Wherever a method is named below, the value is a machine-learned estimate of what it would give, not a calculation or measurement. Some random noise has been added.

Turning to one Cd atom in place of a host Zn atom and the La_Zn substitutional defect in adjacent positions in the ZnTe (F-43m) lattice, the surrogate HSE06 defect binding energy (pair and separate parts all uncharged, positive means bound) amounts to 0.70 eV.
If surrogate r2SCAN is used for substitutional Se on the Si site at the boundary between SiGe(110) and a film of Na (remark: an idealized interface), the resulting segregation energy (final minus initial energy as the dopant leaves the semiconductor interior for the best interface site) is -2.9 eV.
Using surrogate r2SCAN, we find that the relaxed interfacial work of separation for In(101) on HfO2(-111) (baddeleyite structure) with 4.6 atoms of Cr per square nanometre between them (remark: not checked against measurements) is 0.7 J/m².
Evaluating the relaxed work of adhesion for the NiAl(110)-on-α-MoB-type WB(112) interface carrying an amount of Zr equivalent to 0.15 ML (remark: this method has passed no lab check, and failed one on pairs that react) with surrogate r2SCAN+rVV10 gives 2.47 J/m².
Surrogate HSE06 | the 1NN complex of substitutional Co with Nb at a site normally held by Ge in Ge (Fd-3m) | neutral-pair binding energy | 2.2 eV
Result for W(110) on CaO(110) (rock salt structure) with Mn at a coverage of 0.44 ML where the two meet (remark: not checked against measurements), surrogate r2SCAN level, relaxed separation energy per unit area: 2.9 J/m².
With surrogate HSE06, the association energy (energy released on pairing, with all species neutral) for the first-neighbour pair formed by substitutional Cr on the Si site and vanadium substituting for Ge in SiGe, ordered as zinc blende (the real alloy is random) is 2.9 eV.
The table lists the surrogate r2SCAN segregation energy (minimum dopant energy over interface sites minus its energy within the semiconductor) for an interstitial Ta atom at the interface of GdSi (FeB type) on Si(110) (remark: an idealized interface) as -3.0 eV.
The predicted relaxed separation work (lower of the values for leaving the impurity on the film or on the substrate) for the Rh(001)/fluorite-type CaF2(111) junction incorporating an amount of P equivalent to 0.20 ML (remark: not checked against measurements), using surrogate r2SCAN, is 0.1 J/m².
Modelling one Fe atom in place of a host Sc atom with interstitial Nb as its nearest neighbour in bixbyite Sc2O3 with surrogate HSE06, one finds that the complex binding energy (sum of the two neutral formation energies minus that of the neutral pair) is 3.9 eV.
